Surrogate-model predictions

compound	theory	remark	work of separation [J/m²]
cubic YIr2(110) on a hexagonal Pt2Ge(10-10) substrate	ML-r2SCAN+rVV10	-	3.91
orthorhombic Ni2Ge(100) on an orthorhombic Ba2ZnSb2(011) substrate	ML-r2SCAN+rVV10	this method failed a lab check: work of separation	1.57
P-3m1 PtSe2(0001) on Fd-3m LaMg2(111)	ML-r2SCAN+rVV10	-	2.01
Pm-3m ScAl3(100) on Fm-3m ScN(100)	ML-r2SCAN+rVV10	this method failed a lab check: work of separation	1.25
R-3c InF3(10-14) on P21/c TaON(100)	ML-r2SCAN+rVV10	-	2.13
Ni(001) on MgTiO3(0001) (ilmenite type)	ML-r2SCAN+rVV10	this method failed a lab check: a work of adhesion's change between two substrates	0.98
cubic Ta(110) on a hexagonal Mg(0001) substrate	ML-r2SCAN+rVV10	-	2.78
hexagonal Zn(0001) on a tetragonal CoPt(001) substrate	ML-r2SCAN+rVV10	-	3.8